{"formula": "Sc10InAs2C2S2", "sg": "P-6m2, no. 187", "xc": "ML-DFT (r2SCAN)", "Debye sound velocity vD [km s⁻¹]": 4.26}
{"formula": "YO2Ti", "sg": "Cmce, no. 64", "xc": "ML-DFT (r2SCAN)", "Debye temperature θD [K]": 512}